Machine-learning estimates, not calculations

## SiC (F-43m), Ta_Si-V_Si pair in charge state +1, 3C
ML-predicted r2SCAN results
migration barrier: 5.58 eV

## α-Al2O3, Te_O-Fe_i complex
surrogate HSE06 results
neutral-state association energy: 0.49 eV

## monoclinic HfO2, one Li atom in an interstitial position immediately neighbouring the Mn-on-Hf substitution
surrogate HSE06 results
association energy for Mn_Hf(+2) + Li_i(+1) → Mn_Hf–Li_i(+3): -0.07 eV

## rutile GeO2, Cl on O's site next to Sr on Ge's site
estimated HSE06 results
remark: shallow levels aren't counted
ε(0/-1) − E_V: 1.14 eV